Predictions of a model fitted to DFT for real and hypothetical materials (not calculations).

ML-r2SCAN+rVV10 run on Au(100)/AlAs(110) (remark: this method failed a lab check) finished: work of separation = 1.41 J/m²
ML-r2SCAN+rVV10 run on InPS₄(100)/YVO₄(110) (remark: this method failed a lab check) finished: work of separation = 0.40 J/m²
ML-r2SCAN+rVV10 run on Pbam Bi2Al4O9(100) on P63/mmc CaIn2P2(0001), fit 2 (remark: this method failed a lab check) finished: work of separation = 0.99 J/m²
ML-r2SCAN+rVV10 run on La₂O₂S(01-11)/Ru(0001) (remark: this method failed a lab check) finished: work of separation = 1.62 J/m²
ML-r2SCAN+rVV10 run on hexagonal La(0001)/hexagonal CdS(10-10) (remark: this method failed a lab check) finished: work of separation = 1.94 J/m²
ML-r2SCAN+rVV10 run on P-3m1 Ta2C(10-10) on Fm-3m Te(110) (remark: this method failed a lab check) finished: work of separation = 3.23 J/m²
ML-r2SCAN+rVV10 run on PdF₄(110)/LaOS(201) (remark: this method failed a lab check) finished: work of separation = 2.24 J/m²
ML-r2SCAN+rVV10 run on MgPd(100)/Ir₂Si(100) (remark: this method failed a lab check) finished: work of separation = 4.03 J/m²
ML-r2SCAN+rVV10 run on Pnma NiGe(001) on P-3m1 BaMg2P2(10-11) (remark: this method failed a lab check) finished: work of separation = 1.07 J/m²
ML-r2SCAN+rVV10 run on Cm AlGa3N4(010) [wurtzite (11-20)] on Fd-3m C(100) (remark: this method failed a lab check) finished: work of separation = 4.41 J/m²
ML-r2SCAN+rVV10 run on RbF(100)/InP(110) (remark: this method failed a lab check) finished: work of separation = 0.32 J/m²
ML-r2SCAN+rVV10 run on Sb₂Te(0001)/CdP₂(110) (remark: this method failed a lab check) finished: work of separation = 0.45 J/m²
ML-r2SCAN+rVV10 run on FePd(101)/SnS(100) (remark: this method failed a lab check) finished: work of separation = 1.25 J/m²
ML-r2SCAN+rVV10 run on LaBr₃(10-10)/Cu₂O(110) (remark: this method failed a lab check) finished: work of separation = 0.52 J/m²
ML-r2SCAN+rVV10 run on cubic ZnS(110)/CuAlSe₂(101) (remark: this method failed a lab check) finished: work of separation = 0.60 J/m²
ML-r2SCAN+rVV10 run on Bi₂Te₂Se(0001)/Sc₅Si₃(10-10) (remark: this method failed a lab check) finished: work of separation = 1.83 J/m²
ML-r2SCAN+rVV10 run on Ta₃N₅(110)/TiO₂(101) (P4₂/mnm) (remark: this method failed a lab check) finished: work of separation = 1.56 J/m²
ML-r2SCAN+rVV10 run on Ru(10-11)/NiSi₂(111) (remark: this method failed a lab check) finished: work of separation = 4.29 J/m²
ML-r2SCAN+rVV10 run on P4/nmm SrTiN2(001) on P21/c La2SiO5(10-1) (remark: this method failed a lab check) finished: work of separation = 0.91 J/m²
ML-r2SCAN+rVV10 run on Ta(110)/BaNiO₃(11-20) (remark: this method failed a lab check) finished: work of separation = 5.46 J/m²
ML-r2SCAN+rVV10 run on P-31m Ta2N(10-10) on I41/amd Sn(100) (remark: this method failed a lab check) finished: work of separation = 2.57 J/m²
ML-r2SCAN+rVV10 run on P3121 BeF2(10-11) on I4/mmm Sr2TiO4(001) (remark: this method failed a lab check) finished: work of separation = 1.23 J/m²
ML-r2SCAN+rVV10 run on PrOI(001)/Ta₂Si(101) (remark: this method failed a lab check) finished: work of separation = 0.56 J/m²
ML-r2SCAN+rVV10 run on R-3m BaTiF6(01-12) on P4/mbm RbAlF4(001) (remark: this method failed a lab check) finished: work of separation = 0.22 J/m²
ML-r2SCAN+rVV10 run on MgBr₂(0001)/BiO₂(111) (remark: this method failed a lab check) finished: work of separation = 0.26 J/m²
ML-r2SCAN+rVV10 run on Ti₂AlC(0001)/MgAs₄(103) (remark: this method failed a lab check) finished: work of separation = 3.13 J/m²
ML-r2SCAN+rVV10 run on cubic CdSe(110)/ZnO(10-10) (remark: this method failed a lab check) finished: work of separation = 0.78 J/m²
ML-r2SCAN+rVV10 run on Ho(10-11)/ScBO₃(10-11) (remark: this method failed a lab check) finished: work of separation = 1.76 J/m²
ML-r2SCAN+rVV10 run on Nb₅Se₄(100)/Si₃Ge(112) [diamond structure (110)] (remark: this method failed a lab check) finished: work of separation = 0.95 J/m²
ML-r2SCAN+rVV10 run on Imm2 Cu2SnTe3(010) on P63/mmc WS2(0001) (remark: this method failed a lab check) finished: work of separation = 0.21 J/m²
ML-r2SCAN+rVV10 run on C2/c Ta2O5(110) on Fm-3m SnSe(100) (remark: this method failed a lab check) finished: work of separation = 0.73 J/m²
ML-r2SCAN+rVV10 run on InPS₄(100)/ThOSe(001) (remark: this method failed a lab check) finished: work of separation = 0.25 J/m²